Estimates, from a fitted model

# ML-estimated band gap [electronvolts]; ML-estimated total thermal conductivity [W/(m K)]; ML-estimated highest zone-centre phonon frequency [cm⁻¹]; ML-estimated Debye temperature θ_D [K]
Rb2Fe3O8 = 0.8, 2.37, 754, 300
Cs3Tb2Cl9 = 6.5, 0.69, 279, 168
GaCuSe0.6S1.4 (I-42d) = 2.2, 3.90, 357, 320
Ba3Ti2O5F4 = 3.6, 1.89, 743, 340
Na2Li3Zn2Sb3 = 0.8, 1.52, 348, 237
K0.01Cu0.99BiP2Se6 = 1.2, 1.45, 464, 175
Ba3TaRu0.6Se1.4O9 = 2.0, 1.32, 873, 308
manganese silicon phosphide = 1.5, 12.5, 499, 417